Properties predicted by machine learning for known or invented materials (not calculations).

cubic HoTl(111)/hexagonal GaN(10-10) stack by ML-r2SCAN+rVV10 => interface dipole -1.09 eV